ML estimates for materials that may not exist.

ML-DFT-r2SCAN gives the (100) surface of LuScB6O12 (space group P1) a predicted surface band gap of 4.70 eV.